Estimates, from a fitted model

Each compound, then its ML-estimated thermal conductivity [W/m·K]
BeFeSiP3 = 7.7
CrAgTe2 (space group R3m) = 0.61
Nb4AsTe4 = 1.52
TlAsTe2 = 0.87
Ba2Sr3Cu4SnO7 = 1.16
GaFe3O6 = 8.3
CuCo0.2Sn1.8S4 = 1.28
Yb2ZnO4 = 4.46